Estimated by a model fitted to DFT

At the ML-predicted HSE06 hybrid DFT level, the Al-Pt pair (AlSi–PtSi) in 4H-SiC shows a binding energy Eb (neutral pair from neutral constituents, energy released on pairing) of 0.73 eV. According to ML-estimated HSE06 hybrid DFT, Br on Te's site next to Zn on Cd's site in zinc-blende CdTe [F-43m] has a binding energy Eb (neutral pair from neutral constituents, energy released on pairing) of 0.08 eV. According to ML-predicted HSE06 hybrid DFT, C on Al's site next to Se on O's site in α-Al2O3 [R-3c] has a binding energy Eb (C_Al′′′ + Se_O^{×} + e⁻ → (C_Al–Se_O)′′′′, energy released on pairing) of 2.69 eV. According to estimated HSE06 hybrid DFT, the In-H pair (In_Si–H_i) in zircon-type ZrSiO4 has a binding energy Eb (In_Si′ + H_i^{•} → (In_Si–H_i)^{×}, energy released on pairing) of 0.7 eV. At the ML-predicted HSE06 hybrid DFT level, the vacancy-Cu pair (V_O–Cu_i) in rutile SnO2 [No. 136] shows a binding energy Eb (V_O^{×} + Cu_i^{•} → (V_O–Cu_i)^{•}, energy released on pairing) of 1.07 eV. According to ML-estimated HSE06 hybrid DFT, the Na-Y pair (NaGa–YGa) in alpha-GaN has a binding energy Eb (Na_Ga′′ + Y_Ga^{×} → (Na_Ga–Y_Ga)′′, energy released on pairing) of 0 eV. According to ML-predicted HSE06 hybrid DFT, the Hf-Li pair (Hf_i–Li_i) in monoclinic HfO2 [No. 14] has a binding energy Eb (neutral pair from neutral constituents, energy released on pairing) of 0.94 eV. At the estimated HSE06 hybrid DFT level, the Cu-F pair (CuGe–FO) in alpha-quartz GeO2 [No. 152] shows a binding energy Eb (Cu_Ge^{×} + F_O^{•} → (Cu_Ge–F_O)^{•}, energy released on pairing) of 1.33 eV. According to estimated HSE06 hybrid DFT, interstitial Mn next to interstitial O in InGaZnO4 [P2/m] (an ordered alloy) has a binding energy Eb (neutral pair from neutral constituents, energy released on pairing) of 1.63 eV. According to ML-HSE06 hybrid DFT, the As-Sn pair (AsSc–SnSc) in C-type Sc2O3 has a binding energy Eb (As_Sc^{••} + Sn_Sc^{•} → (As_Sc–Sn_Sc)^{•••}, energy released on pairing) of -0.22 eV. At the surrogate HSE06 hybrid DFT level, the C-P pair (CB–PB) in hexagonal BN shows a binding energy Eb (neutral pair from neutral constituents, energy released on pairing) of 0.52 eV. At the surrogate HSE06 hybrid DFT level, the Pd-Se pair (PdSi–SeSi) in diamond cubic Si shows a binding energy Eb (neutral pair from neutral constituents, energy released on pairing) of 1.53 eV. According to ML-estimated HSE06 hybrid DFT, the F-Ge pair (FO–GeZr) in ordered Hf0.5Zr0.5O2 [No. 7] (ordered alloy phase) has a binding energy Eb (F_O^{•} + Ge_Zr^{×} → (F_O–Ge_Zr)^{•}, energy released on pairing) of 0.29 eV. According to ML-predicted HSE06 hybrid DFT, a vacancy of Al next to interstitial Li in zinc-blende AlAs [F-43m] has a binding energy Eb (EF = Ev + Eg/2, energy released on pairing) of 1.63 eV. According to estimated HSE06 hybrid DFT, the Se-Si pair (SeO–SiZr) in monoclinic ZrO2 [No. 14] has a binding energy Eb (Se_O^{••••} + Si_Zr^{×} → (Se_O–Si_Zr)^{••••}, energy released on pairing) of 2.13 eV. At the surrogate HSE06 hybrid DFT level, P on F's site next to Zn on Ca's site in CaF2 [Fm-3m] shows a binding energy Eb (P_F^{•} + Zn_Ca^{×} → (P_F–Zn_Ca)^{•}, energy released on pairing) of 1.82 eV. At the ML-predicted HSE06 hybrid DFT level, Lu on Al's site next to interstitial Li in wurtzite AlN [P63mc] shows a binding energy Eb (neutral pair from neutral constituents, energy released on pairing) of 0.45 eV. At the ML-predicted HSE06 hybrid DFT level, the As-Te pair (AsC–TeC) in C [No. 227] shows a binding energy Eb (As_C^{•} + Te_C^{×} → (As_C–Te_C)^{•}, energy released on pairing) of -0.43 eV. At the surrogate HSE06 hybrid DFT level, B on Ge's site next to Sb on Ge's site in diamond-cubic Ge [Fd-3m] shows a binding energy Eb (B_Ge′ + Sb_Ge^{•} → (B_Ge–Sb_Ge)^{×}, energy released on pairing) of 0.34 eV. According to ML-predicted HSE06 hybrid DFT, the Br-Na pair (BrO–NaGa) in beta-Ga2O3 [No. 12] has a binding energy Eb (neutral pair from neutral constituents, energy released on pairing) of 4.11 eV. According to ML-predicted HSE06 hybrid DFT, the Ga-Y pair (GaSi–YSi) in alpha-quartz SiO2 [No. 154] has a binding energy Eb (p-type limit, EF = Ev, energy released on pairing) of 1.13 eV. According to estimated HSE06 hybrid DFT, Nb on W's site next to Te on Se's site in 2H-WSe2 [P63/mmc] has a binding energy Eb (EF = Ev + Eg/2, energy released on pairing) of -0.05 eV. According to ML-predicted HSE06 hybrid DFT, the Be-La pair (BeHf–LaSi) in hafnon (HfSiO4) has a binding energy Eb (Be_Hf′′ + La_Si^{×} → (Be_Hf–La_Si)′′, energy released on pairing) of 1.83 eV. According to ML-estimated HSE06 hybrid DFT, the As-Be pair (As_Y–Be_i) in cubic Y2O3 has a binding energy Eb (As_Y′′′′ + Be_i^{×} → (As_Y–Be_i)′′′′, energy released on pairing) of 2.07 eV.